Surrogate-model predictions

{"formula": "film of Bi₂Te₃(0001) [R3̄m] on KLaO₂(101̄4) [R3̄m]", "xc": "estimated r²SCAN+rVV10", "ideal work of separation (W_sep) [J/m2]": 0.36}
{"formula": "film of LaPb₃(100) [Pm3̄m] on TiW(110) [Fd3̄m] [bcc (110)]", "xc": "estimated r²SCAN+rVV10", "ideal work of separation (W_sep) [J/m2]": 2.36}
{"formula": "film of Nb₃Ge(100) [Pm3̄n] on Ag(110) [Fm3̄m]", "xc": "estimated r²SCAN+rVV10", "ideal work of separation (W_sep) [J/m2]": 2.78}
{"formula": "film of MoSi₂(001) [I4/mmm] on TiTc(100) [Pm3̄m]", "xc": "estimated r²SCAN+rVV10", "ideal work of separation (W_sep) [J/m2]": 6.6}
{"formula": "film of LuMg(100) [Pm3̄m] on Hf₂Ge(101) [I4/mcm]", "xc": "estimated r²SCAN+rVV10", "ideal work of separation (W_sep) [J/m2]": 2.74}
{"formula": "film of ScPt₃(100) [Pm3̄m] on RuO₂(110) [P4₂/mnm]", "xc": "estimated r²SCAN+rVV10", "ideal work of separation (W_sep) [J/m2]": 3.16}
{"formula": "Pnnm PtGe2(101) on Pnma NiSi(111)", "xc": "estimated r²SCAN+rVV10", "ideal work of separation (W_sep) [J/m2]": 2.59}
{"formula": "film of FePt(001) [P4/mmm] on Y₂S₃(101̄) [P2₁/m]", "xc": "estimated r²SCAN+rVV10", "remark": "this method failed a lab check: work of separation", "ideal work of separation (W_sep) [J/m2]": 2.16}
{"formula": "film of LaPt₂(100) [Fd3̄m] on LaS(100) [Fm3̄m]", "xc": "estimated r²SCAN+rVV10", "ideal work of separation (W_sep) [J/m2]": 1.66}
{"formula": "film of Sm₂O₂S(011̄1) [P3̄m1] on SnSb₂Te₄(0001) [R3̄m]", "xc": "estimated r²SCAN+rVV10", "ideal work of separation (W_sep) [J/m2]": 0.29}
{"formula": "film of SrPo(100) [Fm3̄m] on PbTe(100) [Fm3̄m]", "xc": "estimated r²SCAN+rVV10", "ideal work of separation (W_sep) [J/m2]": 0.75}
{"formula": "film of PtTe₂(0001) [P3̄m1] on Sc₂O₂S(0001) [P6₃/mmc]", "xc": "estimated r²SCAN+rVV10", "remark": "this method failed a lab check: work of separation", "ideal work of separation (W_sep) [J/m2]": 0.28}